Calculated results with some random noise added

SrTiO3 (space group I4/mcm), interstitial Cu atoms [+2], tetragonal, unpaired electrons: 1; approximate r2SCAN; migration energy (in all three dimensions) 1.3 eV